# A fitted model's guesses for materials that may not exist

| Crystal | Symmetry | Functional | Hole effective mass [m₀] |
|---|---|---|---|
| Mg4OSe2S | P-43m | ML-r²SCAN+rVV10 | 1.47 |
| Sc<sub>2</sub>K<sub>3</sub>SbTe<sub>6</sub> | C2/m | ML-r²SCAN+rVV10 | 1.01 |
| TaSnGaO<sub>6</sub> | Pmn2<sub>1</sub> | ML-r²SCAN+rVV10 | 2.48 |
| PuInNa<sub>2</sub>I<sub>6</sub> | R3 | ML-r²SCAN+rVV10 | 3.03 |